Crystal	Theory	Remark	Work of separation [J/m²]
Zr(0001) on a BaO-terminated BaTiO₃(001) (cubic perovskite structure) substrate	ML-r2SCAN+rVV10	this method failed a lab check	1.4